{"formula": "YIr2 on Si(111), with segregated Au", "xc": "ML-r2SCAN", "interface energy [J/m²]": -0.17}
{"formula": "InGaSb (In fraction 0.125)/MgSeTe (Te fraction 0.6875) interface (substrate: In0.5Ga0.5As(001))", "xc": "ML-HSE06 with spin–orbit coupling", "remark": "this method failed a lab check", "electron barrier from the first layer into the second [eV]": 0.33}
{"formula": "triclinic Th2InGa13Te17Se4", "sg": "No. 1", "xc": "ML-r2SCAN+rVV10", "remark": "without LO-TO splitting", "top optical phonon [cm⁻¹]": 264}
{"formula": "Sr2In3Sn", "sg": "Cm", "case": "(20-1) surface", "xc": "ML-r2SCAN", "surface energy [J/m²]": 0.51}
{"formula": "RbF(100) [Fm-3m]/Ba2ZnSb2(110) [Ibam]", "xc": "ML-r2SCAN+rVV10 with HSE06 band edges", "valence offset (film less substrate) [eV]": -6.24}
{"formula": "P21/m V2O5(001) on F-43m BP(111)A, fit 3", "xc": "ML-r2SCAN+rVV10 with HSE06 band edges", "valence offset (film less substrate) [eV]": -1.63}
{"formula": "tetragonal MgSb2", "sg": "No. 96", "case": "Sb vacancy migration, ion charge: 3, path: the easiest", "xc": "ML-r2SCAN+rVV10 on a learned potential's paths", "migration barrier [eV]": 0.58}
{"formula": "monolayer BiOI on Ag(100)", "xc": "ML-r2SCAN+rVV10", "unrelaxed work of separation [J/m²]": 0.50}
{"formula": "LaCu2Ga3", "sg": "P6/mmm", "xc": "ML-r2SCAN", "resistivity at 300 K [μΩ cm]": 18.6}
{"formula": "cubic Mg24Ni7CoO32", "sg": "No. 221", "xc": "ML-r2SCAN+U", "estimated band gap [eV]": 3.35}
{"formula": "tetragonal Ba2ZnIrO6", "sg": "No. 87", "xc": "ML-r2SCAN", "shear modulus [GPa]": 50}
{"formula": "rhombohedral KSbTe2", "sg": "No. 166", "case": "(01-12) surface", "xc": "an ML model of the study of adsorption in HSE06 (starting from r2SCAN's structures)", "adsorption energy of COOH by HSE06 [eV]": 0.32}
{"formula": "MnCo3", "sg": "Pm-3m", "xc": "ML-r2SCAN", "bulk modulus [GPa]": 174}
{"formula": "orthorhombic La3TaO7", "sg": "No. 62", "case": "(120) surface, from the bulk band edges", "xc": "ML-r2SCAN", "ionization potential [eV]": 5.88}
{"formula": "Bi2Te2S(0001) [R-3m] covered by Nb3Si(100) [P42/n]", "xc": "ML-r2SCAN+rVV10", "remark": "this method failed a lab check", "work of separation [J/m²]": 2.00}
{"formula": "orthorhombic NbSeOF7", "sg": "No. 62", "case": "(001) surface, from the bulk band edges", "xc": "ML-r2SCAN+rVV10", "ionization potential [eV]": 9.70}
{"formula": "melt-quenched amorphous Zr0.89P0.11O2.055", "xc": "ML-r2SCAN+rVV10", "remark": "a learned potential made the glass", "formation energy [eV/atom]": -3.52}
{"formula": "Hf3Sc3CoIr11", "sg": "I4/mmm", "xc": "ML-r2SCAN", "bulk modulus [GPa]": 238}
{"formula": "Mo3Ga in contact with β-Ga2O3(-201)", "xc": "ML-r2SCAN with HSE06 band edges", "remark": "this method failed a lab check", "electron barrier [eV]": 0.28}
{"formula": "amorphous Y33Hf30Al19Si18 oxide", "xc": "ML-r2SCAN", "remark": "a learned potential made the glass", "static dielectric constant": 13.9}
{"formula": "melt-quenched amorphous TaTiAlOxNy (Ta:Ti:Al = 62:24:14, O:N = 68:32)", "xc": "ML-r2SCAN", "remark": "a learned potential made the glass", "static dielectric constant": 23.3}
{"formula": "cubic Cu3InTe4", "sg": "No. 215", "case": "(100) surface", "xc": "an ML model of the study of adsorption in HSE06 (starting from r2SCAN's structures)", "adsorption energy of H by HSE06 [eV]": 0.21}
{"formula": "rhombohedral Sr3Mg7Zn2", "sg": "No. 166", "xc": "ML-r2SCAN", "estimated band gap [eV]": 0.00}
{"formula": "melt-quenched amorphous AlYOxNy (Al:Y = 80:20, O:N = 52:48)", "xc": "ML-r2SCAN+rVV10", "remark": "a learned potential made the glass", "Young's modulus [GPa]": 165}
{"formula": "hexagonal Y2Rh12P7", "sg": "No. 174", "xc": "ML-r2SCAN", "energy of formation [eV per atom]": -0.99}
{"formula": "monoclinic RbCdPO4", "sg": "No. 11", "case": "(103) surface", "xc": "ML-r2SCAN", "surface energy [J/m²]": 0.36}
{"formula": "tetragonal Zn", "sg": "No. 139", "case": "S in dilute solid solution", "xc": "ML-r2SCAN", "heat of solution from its element [eV]": 0.60}
{"formula": "Rh(001) on Ta2C(0001) (anti-CdI2 structure)", "xc": "ML-r2SCAN+rVV10", "remark": "this method failed a lab check", "work of separation [J/m²]": 6.47}
{"formula": "triclinic GaMoTe2", "sg": "No. 2", "xc": "ML-r2SCAN+rVV10", "energy of formation [eV per atom]": -0.24}
{"formula": "triclinic Pd8BiSb2", "sg": "No. 2", "xc": "ML-r2SCAN", "shear modulus [GPa]": 28.2}
{"formula": "Ir(111) coating on AlF3(11−20)", "xc": "ML-r2SCAN+rVV10", "remark": "this method failed a lab check", "work of separation [J/m²]": 0.28}
{"formula": "tetragonal AgAu5Ca", "sg": "No. 123", "xc": "ML-r2SCAN", "estimated band gap [eV]": 0.00}